Approximate values from a learned model

Sr3Sc4Al12Si6O39 (space group P-3)
functional: ML-r2SCAN
remark: without LO-TO splitting
maximum zone-center phonon frequency (no LO-TO splitting): 1084 cm-1

Sr₃Si₂O₈ (space group P2₁/c, monoclinic)
functional: ML-r²SCAN+U
remark: without LO-TO splitting
maximum zone-center phonon frequency (no LO-TO splitting): 1090 cm-1

Ti₃FeSrCs₂TlSi₄O₁₈ (space group P1, triclinic)
functional: ML-r²SCAN+U
remark: without LO-TO splitting
maximum zone-center phonon frequency (no LO-TO splitting): 1079 cm-1

FeCa₂Se₃ (space group Pnma, orthorhombic)
functional: ML-r²SCAN+rVV10
remark: without LO-TO splitting
maximum zone-center phonon frequency (no LO-TO splitting): 271 cm-1

Na₃CaCO₇P (space group P2₁/m, monoclinic)
functional: ML-r2SCAN
remark: without LO-TO splitting
maximum zone-center phonon frequency (no LO-TO splitting): 1507 cm-1

ScAg₆Te₁₂ (space group R-3, rhombohedral)
functional: ML-r2SCAN
remark: without LO-TO splitting
maximum zone-center phonon frequency (no LO-TO splitting): 192 cm-1

MnSrF₆ (space group R-3, rhombohedral)
functional: ML-r²SCAN+U
remark: without LO-TO splitting
maximum zone-center phonon frequency (no LO-TO splitting): 641 cm-1

Y₂CdF₈ (space group Fmm2, orthorhombic)
functional: ML-r2SCAN
remark: without LO-TO splitting
maximum zone-center phonon frequency (no LO-TO splitting): 497 cm-1

vuagnatite (CaAlSiO₅H)
functional: ML-r2SCAN
remark: without LO-TO splitting
maximum zone-center phonon frequency (no LO-TO splitting): 2890 cm-1

SnMnMoO5 (space group P-1)
functional: ML-r²SCAN+U
remark: without LO-TO splitting
maximum zone-center phonon frequency (no LO-TO splitting): 857 cm-1

YLiSe2 (space group R-3m)
functional: ML-r²SCAN+U
remark: without LO-TO splitting
maximum zone-center phonon frequency (no LO-TO splitting): 261 cm-1

CuScSrSe₃ (space group Cmcm, orthorhombic)
functional: ML-r²SCAN+rVV10
remark: without LO-TO splitting
maximum zone-center phonon frequency (no LO-TO splitting): 249 cm-1

BaZrAs₂O₈ (space group C2/m, monoclinic)
functional: ML-r2SCAN
remark: without LO-TO splitting
maximum zone-center phonon frequency (no LO-TO splitting): 952 cm-1

beryllium chromate (BeCrO₄) (space group C2/m, monoclinic)
functional: ML-r2SCAN
remark: without LO-TO splitting
maximum zone-center phonon frequency (no LO-TO splitting): 1122 cm-1

Sr₂SF₂ (space group I4/mmm, tetragonal)
functional: ML-r2SCAN
remark: without LO-TO splitting
maximum zone-center phonon frequency (no LO-TO splitting): 316 cm-1

Ti₃AlN₅ (space group P6₃/mmc, hexagonal)
functional: ML-r2SCAN
remark: without LO-TO splitting
maximum zone-center phonon frequency (no LO-TO splitting): 836 cm-1

Zr4C2BiAs (space group P-6m2)
functional: ML-r2SCAN
remark: without LO-TO splitting
maximum zone-center phonon frequency (no LO-TO splitting): 507 cm-1

CuNiCr4Se8 (space group P4mm)
functional: ML-r2SCAN
remark: without LO-TO splitting
maximum zone-center phonon frequency (no LO-TO splitting): 285 cm-1

NdSi₂Po₃ (space group C2/m, monoclinic)
functional: ML-r²SCAN+rVV10
remark: without LO-TO splitting
maximum zone-center phonon frequency (no LO-TO splitting): 435 cm-1

Sn₂Ge₄Sb₃As (space group P2₁/c, monoclinic)
functional: ML-r²SCAN+rVV10
remark: without LO-TO splitting
maximum zone-center phonon frequency (no LO-TO splitting): 244 cm-1

Cu₂Ca₂S₃ (space group P6₃/mmc, hexagonal)
functional: ML-r²SCAN+rVV10
remark: without LO-TO splitting
maximum zone-center phonon frequency (no LO-TO splitting): 345 cm-1

Nd4Si3S12 (space group R3c)
functional: ML-r2SCAN
remark: without LO-TO splitting
maximum zone-center phonon frequency (no LO-TO splitting): 551 cm-1

Bi₂Mn₂S₅ (space group C2/m, monoclinic)
functional: ML-r²SCAN+rVV10
remark: without LO-TO splitting
maximum zone-center phonon frequency (no LO-TO splitting): 291 cm-1

C₄H₆MnO₅ (space group Pna2₁, orthorhombic)
functional: ML-r²SCAN+U
remark: without LO-TO splitting
maximum zone-center phonon frequency (no LO-TO splitting): 3259 cm-1